Machine-learning estimates for possibly hypothetical materials.

formula, space group, theory, speed of longitudinal sound waves [km/s]
orthorhombic Ho3 O7 Os1, "Cmcm, orthorhombic", ML-r²SCAN, 5.5
MnSb2F8, P21/c, ML-r²SCAN, 2.9